Values estimated by a neural network for possibly hypothetical materials (not simulated directly).

ML-r²SCAN predicts that Ag3Sn deposited on ZnTe(001) has an interfacial energy of 0.56 J/m2.
ML-r2SCAN with HSE06 band edges predicts that a vacant Ti site in Th7TiO16 (P1) (growth conditions giving the lowest defect formation energy) (remark: further charges may be stable) has a ΔHf (EF = E_VBM + Eg/2) of 2.06 eV.